crystal, space group, functional, shear modulus [GPa]
AgPdNbO4, No. 139, ML-r2SCAN+rVV10, 28
La4Ni3RhGa4, No. 115, ML-DFT (r2SCAN), 20